# Output of a DFT surrogate for materials that may not exist (not first-principles results)

- PbZrₓTi₁₋ₓO₃ (x = 0.5)/SrSnO₃ heterostructure grown on GdScO₃(001): an ML model of a dielectric-dependent hybrid+SOC (remark: this method failed a lab check) hole barrier from the first layer into the second 1.65 eV